A fitted model's guesses for known or invented materials:

* P7H7BrO2 (space group P3m1, No. 156): ML-r2SCAN+rVV10 electron band mass 1.8 m0
* C5H3CuIAs3Se (space group P21/c, No. 14): ML-r2SCAN+rVV10 electron band mass 1.8 m0
* C4H6AuClN2 (space group P-1): ML-r2SCAN+rVV10 electron band mass 2.1 m0
* C11H11N3O7 (space group P-1, No. 2): ML-r2SCAN+rVV10 electron band mass 8 m0
* SrTe2 (space group I4/mcm, No. 140): ML-r2SCAN+rVV10 electron band mass 0.5 m0
* Mg3Mn3V4O16 (space group R32, No. 155): ML-r2SCAN+U electron band mass 10 m0
* Cs4RbPu3O12 (space group I4/mmm, No. 139): ML-HSE06 with spin-orbit coupling where it matters, over all directions electron band mass 2.4 m0
* C10H9N3OV (space group P-1, No. 2): ML-r2SCAN+rVV10 electron band mass 9 m0